Learned estimates of DFT results for possibly hypothetical materials

ML-r2SCAN+rVV10 run on Eu7Er8YTe16 in R-3m finished: heat of formation = -1.69 eV/atom
ML-r2SCAN+rVV10 run on CuRh in Cmmm finished: heat of formation = 0.06 eV/atom
ML-r2SCAN+rVV10 run on C9H14Cl4 in P-1 (remark: without LO-TO splitting) finished: ω_max(Γ) = 3083 cm^-1
ML-r²SCAN run on SbP2 in P43212 finished: high-frequency dielectric constant ε_∞ (r2SCAN) = 13.2
ML-r2SCAN+rVV10 with HSE06 band edges run on RuO2(100) (P42/mnm) contact on BaAgSb(0001) (P63/mmc) (remark: this method failed a lab check) finished: Φ_Bn = 0.91 eV
ML-HSE06 run on La2SrGa2Sn2 in Immm finished: estimated bandgap energy = 0.00 eV
ML-r2SCAN+rVV10 run on monolayer MoSe2/Nb(110) finished: work per unit area to rigidly separate the interface = 1.70 J m⁻²
ML-HSE06 run on Pd3TeAs in P-1 finished: estimated bandgap energy = 0.00 eV